Cu2 Ge1 Sr1 [P63/mmc] was studied in ML-DFT (r2SCAN), where its formation energy equals -0.30 eV/atom. Within ML-DFT (r2SCAN), Bi2 Ge1 La6 Sn7 [Cmm2] is found to have a resistivity at 300 K of 74 μΩ cm. TiS3 (001) with a Hf2Te (001) overlayer was studied in ML-r2SCAN+rVV10 with HSE06 band edges (remark: this method failed a lab check), where its electron barrier equals 0.21 eV. Within ML-RPBE, the (0 1 0) surface of Ge1 Ni3 Sn2 [P21/c] is found to have an adsorption energy of O by RPBE of 0.81 eV. melt-quenched amorphous SiO2-GeO2-Y2O3-Sc2O3 (33.3 mol% GeO2, 15.4 mol% Y2O3 and 8 mol% Sc2O3, balance SiO2) was studied in ML-r2SCAN with HSE06's shift (remark: a learned potential made the glass; this method failed a lab check), where its estimated Tauc gap equals 5.66 eV. β-Ga2O3/β-Al1.5Ga0.5O3 on β-Ga2O3(001) was studied in an ML model of a dielectric-dependent hybrid + SOC (remark: this method failed a lab check), where its electron barrier from the first layer into the second equals 1.26 eV. V5Ge4 [Cmce] was studied in ML-DFT (r2SCAN), where its resistivity at 300 K equals 110 μΩ cm. K6 Li6 S12 Th2 Zr1 [C2/m] was studied in ML-hybrid DFT (HSE06), where its electronic permittivity equals 4.15. Within ML-r2SCAN+rVV10, melt-quenched amorphous Si0.57Ba0.28B0.15O0.58N0.71 (remark: a learned potential made the glass) is found to have a density of 3.66 g/cm³. Within ML-r2SCAN+rVV10, Ca3 Hf1 P6 Sr4 [P-43n] is found to have an electron effective mass of 1.25 m_e. Within ML-DFT (r2SCAN), the (1 0 2) surface of Ga1 Pr2 Ru1 [P4/mmm] is found to have a work function of 3.11 eV. Within ML-DFT (r2SCAN), the (2 1 0) surface of Ge1 O3 Pb1 [P4mm] is found to have a surface energy of 0.66 J/m2. Within ML-r2SCAN with HSE06's shift, amorphous Si4W58S38 (remark: a learned potential made the glass; this method failed a lab check) is found to have an estimated Tauc gap of 2.48 eV. BaZrO3 (100) grown on TiC (100) was studied in ML-r2SCAN+rVV10 (remark: this method failed a lab check), where its work of separation equals 1.93 J/m². melt-quenched amorphous Ti52C38H10 (2.329 g/cm3) was studied in ML-DFT (r2SCAN) (remark: a learned potential made the glass), where its static dielectric constant equals 16.3. The point defect Sn_Pb in O4 Pb1 U1 [Pbcm] (growth conditions most conducive to defect formation) was studied in ML-r2SCAN with HSE06 band edges (remark: further charges may be stable), where its formation energy with Fermi level in mid gap equals 1.21 eV. Within ML-r2SCAN+rVV10, Bi1 In1 La1 Sn1 [Pmmm] is found to have a shear modulus of 22.8 GPa. F8 Pb2 Rh1 [P-1] was studied in ML-DFT (r2SCAN), where its hole mass equals 6.2 m_e. Within ML-HSE06 + SOC, In0.5Al0.5As/In0.5625Ga0.4375As on In0.25Al0.75Sb(001) (remark: this method failed a lab check) is found to have an electron barrier from the first layer into the second of -0.54 eV. Br1 Cl1 I1 Pu1 [Imm2] was studied in ML-HSE06 with spin-orbit coupling where it matters, averaged at 300 K, over all directions, where its mean hole mass in HSE06 equals 9.5 mₑ. Within ML-r2SCAN+D3, amorphous Ga38Sb9As5Se26Te22 (remark: a learned potential made the glass) is found to have an estimated gap without tail states of 1.54 eV. Within ML-r2SCAN+rVV10, C1 In7 P7 S32 Si1 [P1] is found to have a shear modulus of 14.8 GPa. Within ML-DFT (r2SCAN), the (1 1 0) surface of Pd6 Sb1 Y1 [P4/mmm] is found to have a work function of 4.21 eV. Within ML-DFT (r2SCAN), N1 Nb1 O2 Ra1 [P4mm] is found to have a hole mass of 0.90 m_e.